Estimated by a model fitted to DFT

Compound & Space group & System & Functional & Result \\
\hline
HfO2 & Pca21 & complex of an extra Mn atom between lattice sites and As at a site normally held by O at nearest-neighbour separation & surrogate HSE06 & stabilization energy of the pair in As_O(-1) + Mn_i(+1) → As_O–Mn_i(0) 0.98 eV \\
α-Al2O3 & - & first-neighbour pair formed by the O interstitial and a single Cl atom replacing O & ML-HSE06 & binding energy (attraction positive) for Cl_O(+1) + O_i(0) → Cl_O–O_i(+1) 0.4 eV \\
4H-SiC & - & Pd substituting for C beside N replacing a C atom & surrogate HSE06 & binding energy of the neutral pair 1.91 eV \\
monoclinic ZrO2 & - & Si_O-H_i complex & estimated HSE06 & complex binding energy for total charge +3 0.87 eV \\
wurtzite GaN & P63mc & nearest-neighbor pair of a selenium atom occupying a nitrogen site and carbon at a gallium site & surrogate HSE06 & binding energy (positive if they attract) (Fermi level at the conduction band's bottom) 1.29 eV \\
zinc-blende GaAs & F-43m & Cu on Ga's site next to Mg on Ga's site & surrogate HSE06 & binding energy (attraction positive) for Cu_Ga(-1) + Mg_Ga(-1) → Cu_Ga–Mg_Ga(-2) -0.18 eV \\
monoclinic Ga2O3 & - & Cd on Ga's site next to Fe on Ga's site & ML-predicted HSE06 & fixed-charge binding energy for Cd_Ga(+1) + Fe_Ga(+1) → Cd_Ga–Fe_Ga(+2) 0.08 eV \\